Learned estimates of DFT results (not simulated directly)

With ML-r²SCANh, we obtain for Rh₅O₉ in P1̄, no. 2 a predicted band gap of 0.03 eV.

Calculations on the BaCu₂Se₂(100)/Ge(110) interface with ML-r²SCAN+rVV10 with HSE06 band edges yield a valence offset (film less substrate) of -0.84 eV.

With ML-DFT-r2SCAN, we obtain for V₃SnGe₂O₁₂ in P2₁/c, no. 14 a bulk modulus of 235 GPa.

With ML-r²SCAN+rVV10 with HSE06 band edges, we obtain for monolayer h-BN on ZrSiS (remark: this method failed a lab check) an electron barrier of 3.70 eV.

With ML-DFT-r2SCAN, we obtain for the (110) surface of HgBeS2 in Pna21 a surface energy of 0.37 J/m².

Calculations on amorphous Ge57Mo29Y14 oxide with ML-r²SCAN+rVV10 (remark: a learned potential made the glass) yield a formation energy of -2.18 eV/atom.

With ML-DFT-r2SCAN, we obtain for LaAgTa₂O₇ in I4̄m2, no. 119 (evaluated at temperature T = 300 K) an isotopically pure lattice thermal conductivity of 2.19 W/(m K).

Calculations on two-layer FePS₃ with ML-r²SCAN+rVV10 (remark: this method failed a lab check) yield a work of separation of 0.269 J/m².

With ML-DFT-r2SCAN, we obtain for CsK₃Mg₃Br₁₀ in Pnma, no. 62 an electron effective mass of 0.36 electron masses.

Calculations on Al3O3(BO3) in P63/m with ML-r²SCAN and HSE06 yield an electronic permittivity of 2.65.

Calculations on the (101) face of Mg₂ZnN₂ in I4/mmm, no. 139 (from the bulk band edges) with ML-DFT-HSE06 yield an ionization energy of 3.97 eV.

With ML-DFT-r2SCAN, we obtain for Y2ScMn6Al12 in R-3m a shear modulus of 77 GPa.